# Neural-network predictions for real and hypothetical materials (not first-principles results)

a-Ge–Sb–Se (16 at.% Ge, 17 at.% Sb and 67 at.% Se) by ML-r²SCAN+rVV10 (remark: a learned potential made the glass) → elastic modulus (E) 16.0 GPa
a-Ga–Te (17 at.% Ga and 83 at.% Te) by ML-r²SCAN+rVV10 (remark: a learned potential made the glass) → elastic modulus (E) 21.2 GPa
a-Ge–Sb–P–S (58 at.% Ge, 5 at.% Sb, 5 at.% P and 32 at.% S) by ML-r²SCAN+rVV10 (remark: a learned potential made the glass) → elastic modulus (E) 51.5 GPa
a-B0.49K0.31Si0.15Al0.05Ox by ML-r²SCAN+rVV10 (remark: a learned potential made the glass) → elastic modulus (E) 28.9 GPa
amorphous Al44Ge29In27 oxide by ML-r²SCAN+rVV10 (remark: a learned potential made the glass) → elastic modulus (E) 112 GPa
a-La0.64Al0.22Si0.14Ox by ML-r²SCAN+rVV10 (remark: a learned potential made the glass) → elastic modulus (E) 84 GPa
a-In0.65Ga0.18Nb0.17Ox by ML-r²SCAN+rVV10 (remark: a learned potential made the glass) → elastic modulus (E) 104 GPa
a-Ge–Te–Se (13 at.% Ge, 35 at.% Te and 52 at.% Se) by ML-r²SCAN+rVV10 (remark: a learned potential made the glass) → elastic modulus (E) 16.0 GPa